Rough figures, taken from calculations and perturbed at random

4H-SiC, gallium on the silicon site paired with titanium on the silicon site / approximate HSE06 / binding energy of the complex for EF = Ev + Eg/2 (energy cost of separating the pair) -0.22 eV
m-HfO2, lanthanum on the hafnium site paired with lithium in an interstitial position / approximate HSE06 (remark: the host may rearrange around La_Hf(+1)) / binding energy of the complex for (La_Hf-Li_i)²⁺ from La_Hf¹⁺ + Li_i¹⁺ (energy cost of separating the pair) -0.3 eV
HfZrO4 (space group Pc), La on Hf's site next to interstitial H, an ordered alloy / approximate HSE06 / binding energy of the complex for neutral defects (energy cost of separating the pair) 5.35 eV
alpha-quartz SiO2 (space group P3_221, no. 154), carbon on the oxygen site paired with germanium on the silicon site / approximate HSE06 (remark: C_O–Ge_Si can rearrange into a lower defect) / binding energy of the complex for neutral defects (energy cost of separating the pair) 0.47 eV
HfSiO4 (space group I4_1/amd, no. 141), titanium on the hafnium site paired with an oxygen monovacancy / approximate HSE06 / binding energy of the complex for (Ti_Hf-V_O)¹⁺ from Ti_Hf⁰ + V_O¹⁺ (energy cost of separating the pair) 1.34 eV
Si, arsenic at a substitutional site paired with arsenic at a substitutional site / approximate HSE06 / binding energy of the complex for (As_Si-As_Si)⁰ from As_Si¹⁺ + As_Si¹⁺ + 2 e⁻ (energy cost of separating the pair) -0.04 eV
beta-Ga2O3, chlorine on the oxygen site paired with sulfur on the oxygen site / approximate HSE06 (remark: Cl_O–S_O(+5) may not be converged; S_O(+4) may not be converged; the host may rearrange around S_O(+4)) / binding energy of the complex for (Cl_O-S_O)⁵⁺ from Cl_O¹⁺ + S_O⁴⁺ (energy cost of separating the pair) -0.72 eV
monoclinic ZrO2 (space group P2_1/c, no. 14), calcium on the zirconium site paired with yttrium on the zirconium site / approximate HSE06 (remark: the host may rearrange around Ca_Zr–Y_Zr(0); the host may rearrange around Ca_Zr(0)) / binding energy of the complex for (Ca_Zr-Y_Zr)⁰ from Ca_Zr⁰ + Y_Zr⁰ (energy cost of separating the pair) 0.55 eV
alpha-Al2O3, hafnium on the aluminum site paired with zirconium on the aluminum site / approximate HSE06 / binding energy of the complex for neutral defects (energy cost of separating the pair) 1.19 eV
aluminum nitride (AlN), oxygen on the nitrogen site paired with titanium on the aluminum site / approximate HSE06 / binding energy of the complex for (O_N-Ti_Al)¹⁺ from O_N¹⁺ + Ti_Al⁰ (energy cost of separating the pair) 0.17 eV
h-BN (space group P63/mmc), B on N's site next to Be on B's site / approximate HSE06 (remark: B_N–Be_B(+3) may not be converged; B_N(+1) may not be converged) / binding energy of the complex for (B_N-Be_B)³⁺ from B_N¹⁺ + Be_B⁰ + 2 h⁺ (energy cost of separating the pair) 6.13 eV
beta-Si3N4, hafnium on the silicon site paired with a silicon monovacancy / approximate HSE06 (remark: Hf_Si–v_Si(-4) may not be converged; Hf_Si–v_Si can rearrange into a lower defect; v_Si(-4) may not be converged; v_Si can rearrange into a lower defect) / binding energy of the complex for (Hf_Si-V_Si)⁴⁻ from Hf_Si⁰ + V_Si⁴⁻ (energy cost of separating the pair) 2.14 eV